Values estimated by a neural network for materials that may not exist (not calculations):

tetragonal CoGa3(001)/trigonal SrMg2As2(0001), fit 2
functional: ML-r2SCAN+rVV10
dipole-induced potential shift at the interface: 1.30 eV

tetragonal K2MgH4(001)/trigonal SiO2(10-10)
functional: ML-r2SCAN+rVV10
dipole-induced potential shift at the interface: -3.83 eV